Neural-network predictions for known or invented materials.

Q: What does ML-r2SCAN give for ZrNb3Ga2Ir6 (C2/m)?
A: The worst-axis resistivity scaling figure of merit ρ0 × λ is 26.0 ×10⁻¹⁶ Ω m².

Task: estimate the ML-r2SCAN result for Ca2Au2Sn (P4/mbm).
Answer: worst-axis resistivity scaling figure of merit ρ0 × λ 20.9 ×10⁻¹⁶ Ω m²

Task: estimate the ML-r2SCAN result for Y8Al2FeCuGe6 (P4/nmm).
Answer: worst-axis resistivity scaling figure of merit ρ0 × λ 100 ×10⁻¹⁶ Ω m²

Q: What does ML-r2SCAN give for Sr2Pt6GeSi (R-3m)?
A: The worst-axis resistivity scaling figure of merit ρ0 × λ is 46.2 ×10⁻¹⁶ Ω m².

Q: What does ML-r2SCAN give for Cr5Hg6 (P2/m)?
A: The worst-axis resistivity scaling figure of merit ρ0 × λ is 54 ×10⁻¹⁶ Ω m².

Task: estimate the ML-r2SCAN result for MgAu8Fe2 (Immm).
Answer: worst-axis resistivity scaling figure of merit ρ0 × λ 22.7 ×10⁻¹⁶ Ω m²

Task: estimate the ML-r2SCAN result for ZrTaFeRu (P4mm).
Answer: worst-axis resistivity scaling figure of merit ρ0 × λ 16.6 ×10⁻¹⁶ Ω m²

Task: estimate the ML-r2SCAN result for La4ScSi3 (Pmm2).
Answer: worst-axis resistivity scaling figure of merit ρ0 × λ 70 ×10⁻¹⁶ Ω m²

Task: estimate the ML-r2SCAN result for PdHg2 (P4/mmm).
Answer: worst-axis resistivity scaling figure of merit ρ0 × λ 15.1 ×10⁻¹⁶ Ω m²

Task: estimate the ML-r2SCAN result for V2Ti5Fe6 (R-3m).
Answer: worst-axis resistivity scaling figure of merit ρ0 × λ 18.6 ×10⁻¹⁶ Ω m²

Task: estimate the ML-r2SCAN result for YPt2ZnGa (I-4m2).
Answer: worst-axis resistivity scaling figure of merit ρ0 × λ 14.9 ×10⁻¹⁶ Ω m²

Task: estimate the ML-r2SCAN result for ScNi2RuB (P4/mmm).
Answer: worst-axis resistivity scaling figure of merit ρ0 × λ 105 ×10⁻¹⁶ Ω m²

Q: What does ML-r2SCAN give for CaRh2O3 (P-62c)?
A: The worst-axis resistivity scaling figure of merit ρ0 × λ is 73 ×10⁻¹⁶ Ω m².

Q: What does ML-r2SCAN give for AuSn4 (I4_1/a)?
A: The worst-axis resistivity scaling figure of merit ρ0 × λ is 14.5 ×10⁻¹⁶ Ω m².

Q: What does ML-r2SCAN give for In4FeAg2SnPt2 (Cm)?
A: The worst-axis resistivity scaling figure of merit ρ0 × λ is 32.9 ×10⁻¹⁶ Ω m².

Q: What does ML-r2SCAN give for Li2CaNd3Si4 (C2/m)?
A: The worst-axis resistivity scaling figure of merit ρ0 × λ is 81 ×10⁻¹⁶ Ω m².

Task: estimate the ML-r2SCAN result for Ba6Zn2GaSb3Pd18 (P-31m).
Answer: worst-axis resistivity scaling figure of merit ρ0 × λ 76 ×10⁻¹⁶ Ω m²

Task: estimate the ML-r2SCAN result for CaMg32Al30Mo2 (P4222).
Answer: worst-axis resistivity scaling figure of merit ρ0 × λ 34.6 ×10⁻¹⁶ Ω m²

Q: What does ML-r2SCAN give for BaAuSi4 (C2/m)?
A: The worst-axis resistivity scaling figure of merit ρ0 × λ is 59 ×10⁻¹⁶ Ω m².

Q: What does ML-r2SCAN give for Al3ZrZn4 (P4/mmm)?
A: The worst-axis resistivity scaling figure of merit ρ0 × λ is 22.2 ×10⁻¹⁶ Ω m².

Q: What does ML-r2SCAN give for Ni3AuCo6 (R-3m)?
A: The worst-axis resistivity scaling figure of merit ρ0 × λ is 11.7 ×10⁻¹⁶ Ω m².

Task: estimate the ML-r2SCAN result for Rh2In9 (Pc).
Answer: worst-axis resistivity scaling figure of merit ρ0 × λ 40.3 ×10⁻¹⁶ Ω m²

Q: What does ML-r2SCAN give for La3YIn5CoNi3 (P4/mmm)?
A: The worst-axis resistivity scaling figure of merit ρ0 × λ is 38.3 ×10⁻¹⁶ Ω m².

Q: What does ML-r2SCAN give for CaRh4Cu (Pmma)?
A: The worst-axis resistivity scaling figure of merit ρ0 × λ is 18.1 ×10⁻¹⁶ Ω m².

Q: What does ML-r2SCAN give for Ti2Co3Al3 (Pmmm)?
A: The worst-axis resistivity scaling figure of merit ρ0 × λ is 31.5 ×10⁻¹⁶ Ω m².

Q: What does ML-r2SCAN give for Co4Cu8Si10Ni3Mo5 (P1)?
A: The worst-axis resistivity scaling figure of merit ρ0 × λ is 57 ×10⁻¹⁶ Ω m².

Task: estimate the ML-r2SCAN result for CaYBi2 (Amm2).
Answer: worst-axis resistivity scaling figure of merit ρ0 × λ 118 ×10⁻¹⁶ Ω m²

Task: estimate the ML-r2SCAN result for Sc2Al2Ga16Rh3 (P4/mmm).
Answer: worst-axis resistivity scaling figure of merit ρ0 × λ 40.4 ×10⁻¹⁶ Ω m²

Q: What does ML-r2SCAN give for La6CuSn2 (P-62m)?
A: The worst-axis resistivity scaling figure of merit ρ0 × λ is 52 ×10⁻¹⁶ Ω m².

Q: What does ML-r2SCAN give for Ti4SnAs7 (Pm)?
A: The worst-axis resistivity scaling figure of merit ρ0 × λ is 130 ×10⁻¹⁶ Ω m².

Q: What does ML-r2SCAN give for Ni9Pt2Au (P4/mmm)?
A: The worst-axis resistivity scaling figure of merit ρ0 × λ is 8.4 ×10⁻¹⁶ Ω m².

Q: What does ML-r2SCAN give for Ba5Si4Ag2RhF (P2_1/m)?
A: The worst-axis resistivity scaling figure of merit ρ0 × λ is 164 ×10⁻¹⁶ Ω m².